Surrogate-model predictions

HfO2, C_i in the 0 charge state, monoclinic
functional: estimated r2SCAN
migration enthalpy: 2.23 eV

baddeleyite (ZrO2), B_Zr substitutional defect directly beside Ca occupying one Zr site
functional: ML-HSE06
binding energy of the 0 complex: 1.45 eV

4H-SiC in P63mc, nearest-neighbor pair of interstitial Cu and F on the C site
functional: surrogate HSE06
binding energy in the neutral charge state: 2.46 eV

diamond cubic Si in Fd-3m, interstitial Cl next to interstitial vanadium (V, which isn't a vacancy)
functional: ML-HSE06
binding energy of the complex (energy cost of separating the pair) for neutral pair from neutral constituents: 1.41 eV

alpha-Al2O3 in R-3c, W replacing an Al atom beside substitutional Be on the Al sublattice
functional: ML-predicted HSE06
remark: shallow levels aren't counted
location of ε(+2/+1) above the valence band edge: 3 eV

hexagonal GaN, Ca_Ga-Cl_i pair
functional: surrogate HSE06
reaction energy gain for Ca_Ga(-1) + Cl_i(+1) → Ca_Ga–Cl_i(0): 1.01 eV